O5TiY2 in Pnma, no. 62; ML-DFT (PBEsol); electronic contribution to the dielectric constant 4.56
amorphous Se80Ti20 oxide; ML-DFT (r2SCAN) (remark: a learned potential made the glass); ΔE_form -1.71 eV/atom
Mg2MnZn3Pd5S5 in P-4m2; ML-DFT (r2SCAN); unscreened plasma frequency 2.14 eV
As2Na2Th in P-3m1, no. 164; ML-DFT (r2SCAN); static εr 18.9
CeRbS4 in P4/nbm, no. 125, for T = 300 K; ML-r2SCAN+rVV10; isotopically pure lattice thermal conductivity 2.22 W m⁻¹ K⁻¹
ordered Hg0.125Cd0.875Se in F-43m, no. 216; ML-DFT (r2SCAN); ion-clamped dielectric constant (r²SCAN) 7.20
GeSe monolayer supported on V (110); ML-r2SCAN+rVV10 with HSE06 band edges (remark: this method failed a lab check); n-SBH 1.02 eV
K2MnS7V2 in P-42_1m, no. 113; ML-r2SCAN+U; estimated Eg 1.31 eV
CaNb8O28Sn7 in C2, no. 5; ML-DFT (r2SCAN); hole effective mass mp* 2.44 mₑ
Pd (111)/corundum-type Al2O3 (01−12); ML-r2SCAN+rVV10 with HSE06 band edges; n-SBH 4.69 eV
crystalline NbRh gate electrode on a-HfO2, interfacial oxygen 2 nm⁻²; ML-DFT (r2SCAN) (remark: a learned potential made the glass); W_sep (unrelaxed) 3.53 J m⁻²
ordered Cs0.5KRb0.5S in Pnnm, no. 58; ML-r2SCAN+rVV10; formation energy -1.26 eV/atom
BaC2 in Immm, no. 71; ML-r2SCAN, quasi-harmonic to first order; r2SCAN-calculated average linear thermal expansivity at T = 300 K 15.4 10⁻⁶/K
ZrS2 monolayer supported on HfSiS; ML-r2SCAN+rVV10 with HSE06 band edges (remark: this method failed a lab check); n-SBH 0.26 eV
junction between β-Al1.5In0.5O3 and β-AlIn0.25Ga0.75O3, pseudomorphic on β-Al0.75In0.5Ga0.75O3(001); an ML model of a dielectric-dependent hybrid + SOC (remark: this method failed a lab check); conduction band offset Ec(β-AlIn0.25Ga0.75O3) − Ec(β-Al1.5In0.5O3) -0.30 eV
junction between Ba0.5Ca0.5SnO3 and SrHf0.75Ti0.25O3, pseudomorphic on SrHf0.75Ti0.25O3(001); an ML model of a dielectric-dependent hybrid + SOC (remark: this method failed a lab check); valence band offset Ev(Ba0.5Ca0.5SnO3) − Ev(SrHf0.75Ti0.25O3) -0.43 eV
HfZr gate electrode on a-Al2O3; ML-DFT (r2SCAN) (remark: a learned potential made the glass; this method failed a lab check); effective metal work function 3.69 eV
C in P6_3/mmc, no. 194, Al at infinite dilution; ML-r2SCAN+rVV10; solution energy relative to the elemental solute 6.03 eV
Pt2S6Sn in C2/m, no. 12, P on the S site (P_S), at the chemical potential limit most favorable to the defect; ML-r2SCAN+rVV10 with HSE06 band edges (remark: further charges may be stable); ΔHf (EF = E_VBM + Eg/2) 1.52 eV
Cs2Hf6O13 in C2/m, no. 12; ML-r2SCAN+U; electron band mass 1.98 mₑ
Si (100)/La2Si2O7 (011) heterostructure; ML-r2SCAN+rVV10 with HSE06 band edges; valence band offset Ev(Si) − Ev(La2Si2O7) 3.04 eV
GaAs0.5Sb0.5/In0.875Al0.125As0.375P0.625 on InP(001); ML-HSE06 + SOC (remark: this method failed a lab check); conduction band offset Ec(In0.875Al0.125As0.375P0.625) − Ec(GaAs0.5Sb0.5) -0.17 eV
NSi2 in P-3m1, (0001) surface; ML-DFT (r2SCAN); γ_surf 0.57 J m⁻²
HfNb3O6 in R-3, no. 148, Ti on the O site (Ti_O), at the chemical potential limit most favorable to the defect; ML-r2SCAN with HSE06 band edges (remark: further charges may be stable); ΔHf (EF = E_VBM + Eg/2) 3.87 eV